formula & space group & case & functional & remark & (+1/0) defect level above the top of the valence band [eV] \\
\hline
Nd2Tb4O8(O2) & P21/c & Nd vacancy & ML-HSE & further charges may be stable; 4f levels left out & 1.07 \\
BaMg2P2 & P-3m1 & Si on P's site & ML-r2SCAN+rVV10 with HSE06 band edges & further charges may be stable & 0.27 \\
BaBiO(AsO4) & P-1 & Au on Ba's site & ML-DD-RSH-CAM & further charges may be stable & 2.05 \\
BiAl2S4 & P4/nnc & N on S's site & ML-r2SCAN with HSE06 band edges & further charges may be stable & 0.64 \\
orthorhombic Cu$_2$ZnSiS$_4$ & - & antimony-on-silicon substitution & ML-HSE & further charges may be stable & 1.08 \\
MgMnV$_2$O$_6$ & Cm & oxygen self-interstitial & ML-HSE & further charges may be stable & 0.67 \\
ZrSe3 & P21/m & Br on Se's site & ML-r2SCAN+rVV10 with HSE06 band edges & further charges may be stable & 1.00 \\
InGaN2 & Pmc21 & C on N's site & ML-r2SCAN with HSE06 band edges & further charges may be stable & 0.37 \\
SbSF & P2$_1$/m & antisite fluorine on the sulfur sublattice & ML-r2SCAN+rVV10 with HSE06 band edges & further charges may be stable & 1.54 \\
TiGe$_3$O$_8$ & Pnma & germanium self-interstitial & ML-DD-RSH-CAM & further charges may be stable & 4.53 \\
Ga$_2$Al$_2$As$_2$O$_9$ & Pbam & mercury-on-gallium substitution & ML-HSE & further charges may be stable & 0.91 \\
Ca$_{11}$InSb$_9$ & Iba2 & tellurium-on-antimony substitution & ML-HSE & further charges may be stable & 0.96 \\
ZnGa$_2$O$_4$ & Imma & lead-on-gallium substitution & ML-r2SCAN with HSE06 band edges & further charges may be stable & 3.01 \\
AsVO$_5$ & P2$_1$/c & oxygen self-interstitial & ML-r2SCAN with HSE06 band edges & further charges may be stable & 1.89 \\
Ba$_4$Ga$_5$AlO$_{12}$Te & I$\bar{4}$ & fluorine-on-tellurium substitution & ML-r2SCAN with HSE06 band edges & further charges may be stable & 2.33 \\
In$_2$TiO$_5$ & Pnma & fluorine-on-oxygen substitution & ML-HSE & further charges may be stable & 3.69 \\
Ba$_2$GeTe$_2$S$_2$ & P2$_1$/m & germanium monovacancy & ML-r2SCAN+rVV10 with HSE06 band edges & further charges may be stable & 0.59 \\
Cu$_2$ZnSnSeS$_3$ & P1 & chromium-on-zinc substitution & ML-r2SCAN with HSE06 band edges & further charges may be stable & 0.51 \\
InP & P63mc & Sn on In's site & ML-r2SCAN+rVV10 with HSE06 band edges & further charges may be stable & 1.45 \\
CuMg$_2$AlTe$_4$ & Pmn2$_1$ & molybdenum-on-aluminum substitution & ML-HSE & further charges may be stable & 0.49 \\
HgCd$_2$SeO$_2$ & Cmc2$_1$ & lanthanum-on-mercury substitution & ML-HSE & further charges may be stable & 0.65 \\
ordered CaMg$_{0.5}$Zn$_{0.5}$I$_2$O$_7$ & Pna2$_1$ & chlorine-on-oxygen substitution & ML-r2SCAN with HSE06 band edges & further charges may be stable & 2.50 \\
CsTaB$_2$O$_6$ & Pmn2$_1$ & fluorine-on-oxygen substitution & ML-r2SCAN with HSE06 band edges & further charges may be stable & 4.40 \\
SrY$_2$O$_4$ & Cmcm & zirconium-on-yttrium substitution & ML-r2SCAN with HSE06 band edges & further charges may be stable & 4.36 \\